Surrogate-model predictions

| compound | space group | system | functional | remark | result |
|---|---|---|---|---|---|
| fluorite CaF2 | - | complex of lithium on the calcium site and a missing fluorine atom | ML-estimated HSE06 | - | binding energy (positive if they attract) (between neutral defects) 7.17 eV |
| zinc-blende SiGe | F-43m | P_Ge-Sn_Si pair, an ordered alloy | ML-estimated HSE06 | shallow levels aren't counted | +1/0 level below the conduction band minimum 0.1 eV |
| Hf0.5Zr0.5O2 in hafnia's polar orthorhombic form, with Hf and Zr in alternate (001) planes | - | nearest-neighbour configuration of the Na-on-Hf substitution and the Cd-on-Hf substitution | surrogate HSE06 | - | defect-pair binding energy for Cd_Hf(-2) + Na_Hf(-1) → Cd_Hf–Na_Hf(-3) 0.32 eV |
| 2H-WSe2 | - | first-neighbour pair formed by the Mo-on-W substitution and substitutional Lu on the W site | estimated HSE06 | - | fixed-charge binding energy (q = -2) -0.12 eV |
| wurtzite GaN | - | 1NN complex of the Li interstitial with Sn on the Ga sublattice | ML-estimated HSE06 | shallow levels aren't counted | +2/0 thermodynamic level below the CBM 0.16 eV |
| InP | F-43m | interstitial Zr diffusion, zinc-blende, charge +2 | surrogate HSE06 | - | migration enthalpy 1.52 eV |
| Si2N2O | Cmc21 | K substituting for Si next to W substituting for Si | ML-predicted HSE06 | - | pair binding energy at total charge -1 2.8 eV |
| monoclinic HfO2 | - | Cr interstitial directly beside an interstitial Be atom | ML-estimated HSE06 | shallow levels aren't counted | transition level above valence band (-1/-2) 5.41 eV |
| AlN | - | interstitially diffusing Se carrying total charge +2, wurtzite | ML-predicted r2SCAN | - | energy barrier for diffusion (excluding formation) 1.59 eV |
| rhombohedral LaAlO₃ | - | defect pair of vanadium in an interstitial position and a Ca-on-La substitution | estimated HSE06 | shallow levels aren't counted | trap level Et − Ev (+3/+2) 1.36 eV |
| diamond cubic Si | Fd-3m | Co_i-Ni_i pair | ML-predicted HSE06 | - | defect-pair binding energy for Co_i(0) + Ni_i(0) → Co_i–Ni_i(0) 0.18 eV |
| beta-Ga2O3 | C2/m | Fe on Ga's site next to W on Ga's site | estimated HSE06 | - | energy lowering upon pairing, Fe_Ga(0) + W_Ga(+3) → Fe_Ga–W_Ga(+3) -0.02 eV |
| SiC | F-43m | migration of interstitial Mg, 3C, charge +2 | ML-predicted r2SCAN | - | energy barrier for diffusion (excluding formation) 2.43 eV |
| h-BN | P63/mmc | vacancy on the B site paired with a Fe atom at an interstitial site | ML-predicted HSE06 | - | pair binding energy (v_B(-1) + Fe_i(+1) → v_B–Fe_i(0)) 4.67 eV |
| bixbyite In2O3 | - | Fe on In's site next to a vacancy of O | ML-predicted HSE06 | shallow levels aren't counted | distance of the +2/+1 level below the conduction band 1.27 eV |
| SrTiO3 | I4/mcm | 0 state of the Zn interstitial, tetragonal | ML-predicted r2SCAN | - | energy barrier for diffusion (excluding formation) 1.13 eV |
| InGaZnO4 | P2/m | Mg_Zn-P_Zn pair, an ordered alloy | ML-predicted HSE06 | - | binding energy (positive if they attract) (Fermi level at the valence band's top) 0.08 eV |
| GaAs | - | Pd interstitial in the 0 charge state, zinc-blende | ML-estimated r2SCAN | - | long-range migration barrier 0.33 eV |
| hafnon, HfSiO4 | - | Mg replacing a Hf atom next to a missing Hf atom | ML-predicted HSE06 | - | charge-conserving binding energy for Mg_Hf(0) + v_Hf(+1) → Mg_Hf–v_Hf(+1) 1.12 eV |
| MgO | - | Nb interstitial carrying total charge +5, rock-salt | estimated r2SCAN | - | activation energy for migration 3.49 eV |
| zinc-blende AlAs | - | -3 state of the Lu_Al–V_Al complex | surrogate HSE06 | - | diffusion barrier 2.17 eV |
| ZrO2 | P42/nmc | Ag migration by the interstitial mechanism, tetragonal, charge +1 | ML-estimated r2SCAN | - | hopping barrier for long-range diffusion 1.09 eV |
| ceria (CeO2) | Fm-3m | Fe_Ce-Ce_i complex | ML-estimated HSE06 | - | E_B (neutral) 4.94 eV |
| zinc-blende BAs | - | Mo_B + V_B complex [-1] | ML-predicted r2SCAN | - | migration enthalpy 3.63 eV |
| ZnTe | - | Sb on interstitial sites [0], zinc-blende | surrogate r2SCAN | - | activation energy for migration 0.48 eV |
| zinc-blende GaP | - | In_Ga substitutional defect directly beside a single Mo atom replacing Ga | ML-predicted HSE06 | - | binding energy of the -1 complex 0.06 eV |
| zircon, ZrSiO4 | - | As interstitial [+1] | ML-predicted r2SCAN | - | rate-limiting migration barrier 0.48 eV |
| diamond-cubic Ge | Fd-3m | extra O atom between lattice sites adjacent to O on the Ge sublattice | ML-HSE06 | - | complex binding energy, O_Ge(+1) + O_i(0) → O_Ge–O_i(+1) 1.03 eV |
| GeO2 | P42/mnm | diffusing Fe interstitials in charge state 0, rutile | estimated r2SCAN | - | migration barrier 0.34 eV |
| rutile TiO2 | P42/mnm | Nb_Ti-C_i complex | ML-HSE06 | shallow levels aren't counted | transition level above valence band (+3/+2) 2.33 eV |
| hexagonal La2O3 | - | Sr occupying one La site as a nearest neighbour of the Zn-on-La substitution | ML-estimated HSE06 | - | pair binding energy (Sr_La(-1) + Zn_La(0) → Sr_La–Zn_La(-1)) 0.21 eV |
| wurtzite ZnO | P63mc | interstitial Cu atom and a single Zn vacancy on neighbouring sites | estimated HSE06 | - | fixed-charge binding energy for v_Zn(-1) + Cu_i(+1) → v_Zn–Cu_i(0) 3.46 eV |